To the reader: each result here is what a machine-learned model estimates the named functional would give, not a calculation or measurement. Some random noise has been added.

As for a pair of adjacent defects in ZnSe comprising the As-on-Se substitution and the Au interstitial, the binding energy (neutral pair relative to its separate neutral parts, positive if bound) with surrogate HSE06 comes out at 1.4 eV.
Evaluating the solute segregation energy (energy with the dopant at its preferred interface site less that with it in the semiconductor) for an interstitial S atom at the interface of PtGe2 (CaCl2 type) on Ge(111) (remark: an idealized interface) with surrogate r2SCAN gives -1.8 eV.
Question: For Hf-ended SrHfO3(101) (orthorhombic perovskite structure) coated with W(110), with a sheet density of 1.2e15 O atoms per cm² at the boundary (remark: not checked against measurements), what is the relaxed work of separation (impurity left on the energetically preferred surface) in surrogate r2SCAN? Answer: 0.8 J/m2.
The surrogate r2SCAN+rVV10 interfacial work of separation for a film of Pt(111) on SnO2(110) (rutile structure) with 0.10 ML of Cr at the interface (remark: this method failed a lab check: a work of adhesion's change between two substrates) is 1.8 J/m².
For the best-site segregation energy for the B_Si substitutional defect at the amorphous Sc0.8Y0.2O1.5/Si(001) interface (remark: an idealized interface; a learned potential made the glass), the surrogate r2SCAN value is -0.7 eV.
Surrogate r2SCAN relaxed interfacial work of separation for A-type sesquioxide-type La2O3(0001) coated with Bi(0001), with H at 11.6 atoms per nm² at the boundary (remark: not checked against measurements): about 0.1 J/m².
For the complex binding energy (sum of the two neutral formation energies minus that of the neutral pair) for a vacancy on the Hf sublattice in HfZrO4 after capturing a single H interstitial, the surrogate HSE06 value is about 4.95 eV.
Modelling the nearest-neighbour pair of one Au atom in an interstitial position and the Mn_Zr substitutional defect in ZrO2 with surrogate HSE06, one finds that the pair dissociation energy (energy needed to split the neutral pair into isolated neutral defects) is about 1.8 eV.
With the surrogate HSE06 functional, the association energy (energy released on pairing, with all species neutral) for the nearest-neighbour configuration of Cu occupying one Sn site and substitutional Br on the O site in SnO2 works out to 3.3 eV.
System: the Mo interstitial at the boundary between SiGe(001) and a film of Ta2Si (remark: an idealized interface); functional: surrogate r2SCAN; dopant segregation energy: -2.3 eV.
Applied to Pd(111) on ZnO(11-20) (wurtzite structure) with Cl at 4.6 atoms per nm² trapped beneath the film (remark: not checked against measurements), surrogate r2SCAN gives the relaxed interfacial work of separation as 0.14 J/m².
Turning to interstitial Cu and one Sc atom in an interstitial position side by side in SiGe (F-43m), the surrogate HSE06 binding energy (energy released when two neutral defects form a neutral pair) amounts to 0.6 eV.
Result for Be substituting for Ge at the junction of PdIn and Ge(001) (remark: an idealized interface), surrogate r2SCAN level, segregation energy (dopant energy at the best interface site minus that inside the semiconductor): -0.92 eV.
If surrogate HSE06 is used for one Pd atom in place of a host Si atom next to a single Ni atom replacing Ge in SiGe, the resulting neutral-state binding energy is about 1.0 eV.
